# Output of a DFT surrogate for real and hypothetical materials (not calculations)

When orthorhombic CuZr6N4 (Cmcm) is calculated with ML-DFT (r2SCAN), the C13 is 128 GPa. We ran ML-r²SCAN+U on tetragonal Sr3Mg2O7 (I4/mmm) and found that its C13 is 69 GPa. We ran ML-DFT (r2SCAN) on orthorhombic V3SnFe2 (Cmmm) and found that its C13 is 81 GPa. When tetragonal Y4Ir3Pd (P4/mmm) is calculated with ML-DFT (r2SCAN), the C13 is 107 GPa. We ran ML-r²SCAN+rVV10 on monoclinic C8H24Cl2N2O (C2/c) and found that its C13 is 10 GPa. We ran ML-DFT (r2SCAN) on tetragonal PtSnO4 (I41md) and found that its C13 is 167 GPa. When rhombohedral CaB (R-3m) is calculated with ML-DFT (r2SCAN), the C13 is 9 GPa. When MgInON (Pmc21) is calculated with ML-DFT (r2SCAN), the C13 is 88 GPa. When tetragonal La2YIn9 (P4/mmm) is calculated with ML-DFT (r2SCAN), the C13 is 36 GPa. We ran ML-DFT (r2SCAN) on orthorhombic Gd5CoCu (Immm) and found that its C13 is 35 GPa. When Ho2As (P63/mmc) is calculated with ML-DFT (r2SCAN), the C13 is 38 GPa. We ran ML-DFT (r2SCAN) on trigonal Zr4Al9Ga2Ru3 (P312) and found that its C13 is 79 GPa.